Surrogate-model predictions

cubic YPt<sub>2</sub>(110) on top of tetragonal Nb<sub>5</sub>Te<sub>4</sub>(110) by ML-predicted r2SCAN+rVV10 => interfacial work of separation 1.72 J/m²
cubic NaCl(110) on top of rhombohedral RbPrSe<sub>2</sub>(10-14) by ML-predicted r2SCAN+rVV10 => interfacial work of separation 0.38 J/m²
Im-3m Ir3Ge7(100) on I4/mmm Ca4P2O(001) by ML-predicted r2SCAN+rVV10 (remark: this method failed a lab check: work of separation) => interfacial work of separation 1.36 J/m²
R-3m Bi2Te2Se(0001) on R-3m CdCl2(0001) by ML-predicted r2SCAN+rVV10 => interfacial work of separation 0.17 J/m²
InSe(0001) [P-6m2] on top of trigonal Li<sub>2</sub>CeN<sub>2</sub>(0001) by ML-predicted r2SCAN+rVV10 => interfacial work of separation 0.39 J/m²
P42/mnm GeO2(100) on Fm-3m CrN(100) by ML-predicted r2SCAN+rVV10 => interfacial work of separation 1.62 J/m²
orthorhombic WP<sub>2</sub>(021) on top of hexagonal GaN(10-10) by ML-predicted r2SCAN+rVV10 (remark: this method failed a lab check: work of separation) => interfacial work of separation 1.82 J/m²
Pm-3m TaIr3(111) on Fddd RuAl2(101) by ML-predicted r2SCAN+rVV10 (remark: this method failed a lab check: work of separation) => interfacial work of separation 5.01 J/m²
tetragonal Cu<sub>2</sub>CdSiTe<sub>4</sub>(001) on top of cubic CdS(100) by ML-predicted r2SCAN+rVV10 => interfacial work of separation 1.18 J/m²
tetragonal CuBS<sub>2</sub>(110) on top of monoclinic Al<sub>2</sub>O<sub>3</sub>(100) by ML-predicted r2SCAN+rVV10 => interfacial work of separation 0.33 J/m²
cubic Na(100) on top of trigonal Ta<sub>2</sub>N(11-2-1) by ML-predicted r2SCAN+rVV10 => interfacial work of separation 1.11 J/m²
hexagonal Pt<sub>2</sub>Si<sub>3</sub>(0001) on top of hexagonal MoN(11-20) by ML-predicted r2SCAN+rVV10 => interfacial work of separation 3.2 J/m²
orthorhombic CoGe<sub>2</sub>(110) on top of tetragonal XeF<sub>2</sub>(101) by ML-predicted r2SCAN+rVV10 (remark: this method failed a lab check: work of separation) => interfacial work of separation 2.28 J/m²
orthorhombic Zr<sub>2</sub>Se(100) on top of cubic VRh<sub>3</sub>(100) by ML-predicted r2SCAN+rVV10 => interfacial work of separation 3.48 J/m²
trigonal Co<sub>2</sub>AlSi<sub>2</sub>(11-20) on top of cubic Co<sub>2</sub>MnSi(110) by ML-predicted r2SCAN+rVV10 => interfacial work of separation 3.82 J/m²
CuPd(110)/B-terminated HfB<sub>2</sub>(0001) (aluminium diboride type) interface by ML-predicted r2SCAN+rVV10 (remark: this method has passed no lab check, and failed one on pairs that react) => interfacial work of separation 4.11 J/m²